Machine-learning estimates, not calculations

{"compound": "ferroelectric orthorhombic hafnium dioxide", "system": "complex formed by a Ta dopant on a Hf site and Cu at an interstitial site", "method": "ML-estimated hybrid DFT (HSE06)", "complex binding energy ((Ta_Hf-Cu_i)[2+] formed from Ta_Hf[+] + Cu_i[+], energy released on pairing) [eV]": 0.13}